# Output of a DFT surrogate for known or invented materials

When BS2IBrN (R3m) is calculated with ML-r²SCAN+rVV10, the distance to the next valence band is 0.05 eV.
When KCsGe2H2N4 (P-1) is calculated with ML-r²SCAN+rVV10, the distance to the next valence band is 0.16 eV.
When Y3ONTe2 (Pnma) is calculated with ML-r²SCAN, the distance to the next valence band is 0.01 eV.
We ran ML-r²SCAN+rVV10 on FeBiGaSe4 (iron bismuth gallium selenide) (I-4) and found that its distance to the next valence band is 0.64 eV.
When GaBeSiP3 (P222_1) is calculated with ML-r²SCAN+rVV10, the distance to the next valence band is 0.00 eV.
When AsSCl (P3m1) is calculated with ML-r²SCAN+rVV10, the distance to the next valence band is 1.03 eV.
We ran ML-r²SCAN on Rb4Tl3InF16 (rubidium thallium indium fluoride) (P2_1/c) and found that its distance to the next valence band is 0.00 eV.
We ran ML-r²SCAN+rVV10 on MnTaAs2S7 (Cm) and found that its distance to the next valence band is 0.38 eV.